La2Pd3Ge5 (Ibam, No. 72)
functional: ML-r2SCAN
optical reflectivity R at 550 nm: 51.2 %